Predictions of a model fitted to DFT for possibly hypothetical materials:

ML-r²SCAN with HSE06 band edges predicts that the S_N defect in VCa3N3 (Cmcm) (under the most favorable growth conditions for the defect) (remark: further charges may be stable) has a defect formation energy E^f for a mid-gap Fermi level of 1.85 eV.